Surrogate-model predictions

- TaNi₃ (001)/ThNi₂ (101̄1): ML-predicted r²SCAN+rVV10 work of separation 3.68 J/m²
- zinc indium telluride (100)/Cu₂CdSiTe₄ (001): ML-predicted r²SCAN+rVV10 work of separation 0.42 J/m²
- Pnma ZrPtGe(100) on R-3m NaHoS2(10-14): ML-predicted r²SCAN+rVV10 (remark: this method failed a lab check: work of separation) work of separation 1.92 J/m²
- titanium nitride (001)/molybdenum dioxide (1̄01): ML-predicted r²SCAN+rVV10 (remark: this method has passed no lab check, and failed one on pairs that react) work of separation 2.02 J/m²
- Ti₅Se₄ (110)/cadmium oxide (100): ML-predicted r²SCAN+rVV10 (remark: this method failed a lab check: work of separation) work of separation 1.82 J/m²
- silver molybdate (110)/Na₂PtO₂ (010): ML-predicted r²SCAN+rVV10 work of separation 1.65 J/m²
- Pm-3m BaMoO3(110) on Fd-3m Bi2Ir2O7(110): ML-predicted r²SCAN+rVV10 work of separation 1.82 J/m²
- molybdenum digermanide (001)/sodium (110): ML-predicted r²SCAN+rVV10 work of separation 1.59 J/m²
- hexagonal gallium nitride (101̄0)/thallium indium diselenide (100): ML-predicted r²SCAN+rVV10 work of separation 0.55 J/m²
- R-3m Pt3Te4(0001) on P-3m1 SrMg2As2(0001): ML-predicted r²SCAN+rVV10 (remark: this method failed a lab check: work of separation) work of separation 0.52 J/m²
- molybdenum monocarbide (101̄0)/hafnium disilicide (010): ML-predicted r²SCAN+rVV10 work of separation 4.21 J/m²
- potassium sulfate (100)/GST124 (0001): ML-predicted r²SCAN+rVV10 work of separation 0.16 J/m²